ML estimates for possibly hypothetical materials.

At the ML-DFT-r2SCAN level, Sr2Ni3PtP4 in P-4m2 shows a resistivity times mean free path along best axis of 11.4 ×10⁻¹⁶ Ω m².

At the ML-DFT-r2SCAN level, HfAl8C2S3O in P-43m shows a mean sound speed of 4.56 km/s.